ScRh/α-Ga2O3 (0001) interface by ML-r2SCAN => interfacial energy -1.80 J m-2
Tl2CN2 (P-1, No. 2) by ML-r²SCAN+rVV10 => bulk modulus K 22.8 GPa
Fe3Au2Sb (P-62m, No. 189), (11-22) facet by ML-r²SCAN+rVV10 => surface energy per unit area 1.12 J m-2
trigonal beryllium fluoride (10-10)/monoclinic scandium tantalate (010) by ML-r²SCAN+rVV10 with HSE06 band edges => valence band offset E_v(BeF2) − E_v(ScTaO4) -2.56 eV
Pd, Ta at infinite dilution by ML-r2SCAN => solution energy relative to the elemental solute -2.93 eV
BaSrK2Te2Cl2 (P4mm, No. 99), Cl monovacancy, defect formation energy minimized over growth conditions by ML-r²SCAN with HSE06 band edges (remark: further charges may be stable) => formation energy with the Fermi level at midgap 0.18 eV
amorphous Au50N38Zn12 oxide by ML-r²SCAN+rVV10 (remark: a learned potential made the glass) => formation energy -0.94 eV/atom
RbLi2Bi (Pmmn, No. 59) by ML-r²SCAN+rVV10 => hole effective mass m_p* 0.45 m_0
interface between a-Be0.6La0.4O1.03N0.11 and silicon by ML-r²SCAN with hybrid band edges (remark: a learned potential made the glass; this method failed a lab check) => conduction band offset E_c(Be0.6La0.4O1.03N0.11) − E_c(Si) 1.90 eV
Cu5Sb (R-3m, No. 166), (0001) facet by ML-PBEsol => vacuum work function 4.65 eV
melt-quenched amorphous molybdenum-chromium-aluminum-boron (53 at.% Mo, 20 at.% Cr, 9 at.% Al and 18 at.% B) by ML-r2SCAN (remark: a learned potential made the glass) => formation energy 0.16 eV/atom
In6Fe4Te25 (P4/m, No. 83) by ML-r²SCAN+rVV10 => bulk modulus K 26.2 GPa